Neural-network predictions for known or invented materials (not calculations):

amorphous Ti86Ta8Bi6 oxide | ML-r2SCAN+rVV10 (remark: a learned potential made the glass) | formation energy -3.19 eV atom⁻¹